{"formula": "Zr4TaWTc4C5", "sg": "P4mm", "case": "(110) surface", "xc": "ML-r2SCAN meta-GGA", "work function [eV]": 4.1}
{"formula": "Ca3Pd4", "sg": "Immm", "case": "(130) surface", "xc": "ML-r2SCAN meta-GGA", "work function [eV]": 3.1}
{"formula": "Pb7C2(001) surface", "sg": "Pmma, no. 51", "xc": "ML-r2SCAN meta-GGA", "work function [eV]": 3.7}
{"formula": "Rh2TiSn", "sg": "Fm-3m", "case": "(100) surface", "xc": "ML-r2SCAN meta-GGA", "work function [eV]": 4.1}